Calculated results with some random noise added

## AlN (P63mc), Ga migration by the vacancy mechanism, wurtzite, on Al's site, paired with a vacancy of Al, charge -3
approximate r²SCAN results
(0 0 1) in-plane migration barrier: 1.84 eV

## ZnS (F-43m), Ti migration by the interstitial mechanism, zinc-blende, charge +2, unpaired electrons: 2
approximate r²SCAN results
3D migration energy barrier Em: 1.27 eV

## Y2O3 (Ia-3), C_i diffusion, bixbyite, q=-2
approximate r²SCAN results
migration energy (Em) parallel to [0 1 0]: 1.9 eV

## HfO2 (Pca21), C migration by the interstitial mechanism, polar orthorhombic, charge -2
approximate HSE results
migration energy (Em) parallel to [0 0 1]: 1.4 eV

## GeO2 (P3_121), Sn_i diffusion, α-quartz, q=+4
approximate HSE results
remark: r2SCAN's barrier changed by -0.35 eV from the smaller supercell to the larger, so it may not be converged in the cell's size
migration energy (Em) parallel to [0 0 1]: 0.4 eV

## Cu (Fm-3m), Pd–vacancy pair moving on the Cu sublattice, fcc
approximate r²SCAN results
3D migration energy barrier Em: 1.22 eV

## GaN (P6_3mc), P_i diffusion, wurtzite, q=+3
approximate r²SCAN results
(0 0 1) in-plane migration barrier: 1.07 eV

## ZrSiO4 (I4_1/amd), Sb_i diffusion, zircon-type, q=-1
approximate HSE results
migration energy (Em) parallel to [0 0 1]: 0.34 eV

## InP (F-43m), W migration by the interstitial mechanism, zinc-blende, charge +1, unpaired electrons: 1
approximate r²SCAN results
remark: The search reached its limit of time before it had tried every likely hop, so a lower path is likelier than usual; If the spin changes on the way, to 3 unpaired electrons, the barrier in r2SCAN could be as low as 0.95 eV; If the spin changes on the way, to 3 unpaired electrons, the barrier in HSE06 could be as low as 0.78 eV
3D migration energy barrier Em: 0.86 eV

## Si3N4 (P63/m), Mg migration by the interstitial mechanism, β-phase, charge +2
approximate HSE results
migration energy (Em) parallel to [0 0 1]: 0.09 eV

## BeO (P6_3mc), F_i diffusion, wurtzite, q=-1
approximate r²SCAN results
(0 0 1) in-plane migration barrier: 0.53 eV

## W (Im-3m), Ta–vacancy pair moving on the W sublattice, bcc
approximate r²SCAN results
3D migration energy barrier Em: 2.12 eV